Estimates, from a fitted model

For each compound: ML-estimated lowest direct gap [eV]; ML-estimated bulk modulus B [GPa]
CuGdMgSe₃: 1.99 58
Zn₇SmO₁₂: 3.72 150
K2NiC2: 2.02 33
Tl₆PbTe₁₀: 0.54 26
orthorhombic Ce₅P₄C₅ (Pna2₁, #33): 0.98 80
CdHoPS₄: 3.03 47
Ga2NiTe4 (P-3m1): 0.64 32
Al₀.₈₁Ga₀.₁₉As: 2.25 74